# Learned estimates of DFT results for materials that may not exist

formula & symmetry & system & functional & remark & result \\
\hline
film of Sc₃RuC₄ on GaP (100) & - & - & ML-r2SCAN with HSE06 band edges & this method failed a lab check & electron barrier 0.87 eV \\
amorphous Se₀.₄₂Ge₀.₃₁As₀.₂₇ & - & - & ML-r2SCAN+rVV10 & a learned potential made the glass & formation energy -0.07 eV/atom \\
amorphous Al₀.₄₉Si₀.₂₉Ta₀.₂₂O₁.₈₆ & - & - & an ML model of a learned potential & - & density 3.80 g/cm³ \\
ML GeS/1T-TaS₂ interface & - & - & ML-r2SCAN+rVV10 & - & unrelaxed work of separation 0.33 J/m² \\
AlV₃B₈ & P6̄m2 & (101̄2) surface plane & ML-DFT (r2SCAN) & - & work function 4.53 eV \\
amorphous SiO2/HfO2 with an oxide layer of 50% Mo and 50% V & - & - & ML-DFT (r2SCAN) & a learned potential made the glass; this method failed a lab check; the HfO2 is largely crystalline & threshold shift -0.246 V \\
amorphous Si58Ge29Cr13 oxide & - & - & ML-r2SCAN+rVV10 & a learned potential made the glass & Young's modulus 59 GPa \\
Ca₂SbI & R3̄m & Na(Ca) center & an ML model of the study of a defect (r2SCAN+rVV10, against HSE06's band edges) & further charges may be stable & defect's formation energy in mid-gap, under the growth that favours it 0.43 eV \\
TiOS & P4̄ & - & ML-hybrid DFT (HSE06) & - & predicted band gap 1.75 eV \\
amorphous As₀.₄₈S₀.₄₃Te₀.₀₉ & - & - & ML-hybrid DFT (HSE06) & a learned potential made the glass & predicted gap without tail states 2.17 eV \\
SrZrO₃/CaHfO₃ heterostructure, strained to KTa₀.₂₅Nb₀.₇₅O₃ (001) & - & - & an ML model of a dielectric-dependent hybrid with spin–orbit coupling & this method failed a lab check & electron barrier from the first layer into the second 0.87 eV \\
RbAg2VSe3S & C2 & - & ML-hybrid DFT (HSE06) & - & electronic permittivity 5.60 \\
film of Mg on diamond (100) & - & - & ML-DFT (r2SCAN) & - & interface energy 3.50 J/m² \\
full-Heusler TiRu₂Ge & - & Sb(Ge) center & ML-r2SCAN with HSE06 band edges & further charges may be stable & transition level above valence band (+1/0) 0.73 eV \\
GaOCl & Pca21 & (010) surface & ML-r2SCAN+rVV10 & - & ionization potential 8.31 eV \\
GaBa₃Sb₃ & Pnma & (010) surface plane, from the bulk band edges & ML-hybrid DFT (HSE06) & - & ionization potential 3.24 eV \\
Tb (101̄0) deposited on Cu₃VSe₄ (100) & - & - & ML-r2SCAN+rVV10 with HSE06 band edges & this method failed a lab check; 4f levels left out & electron barrier 0.58 eV \\
BeKCl₂F & Pnma & - & ML-DFT (r2SCAN) & - & electronic permittivity 2.26 \\
amorphous Se₀.₄₅Te₀.₂₂Ge₀.₂Sb₀.₁₃ & - & - & ML-r2SCAN with HSE06's shift & a learned potential made the glass; this method failed a lab check & predicted Tauc gap 1.15 eV \\
Ga₁₂Pt₇Ca₂ & P4mm & - & ML-DFT (r2SCAN) & - & predicted band gap 0.00 eV \\
β-AlIn₀.₂₅Ga₀.₇₅O₃/β-Al₁.₂₅In₀.₅Ga₀.₂₅O₃ heterostructure, strained to β-Al₁.₅Ga₀.₅O₃ (2̄01) & - & - & an ML model of a dielectric-dependent hybrid with spin–orbit coupling & this method failed a lab check & hole barrier from the first layer into the second -0.19 eV \\
CaCd7O8 & I-4 & - & ML-DFT (r2SCAN) & - & hole mass 2.23 m_e \\
Sb (0001) deposited on LiF (110) (rock salt structure) & - & - & ML-r2SCAN+rVV10 with HSE06 band edges & - & electron barrier 6.35 eV \\
InAgTeS₄ & Imma & In diffusion via vacancies, ion charge: 2, path: the easiest & ML-r2SCAN+rVV10 on a learned potential's paths & - & migration barrier 0.93 eV \\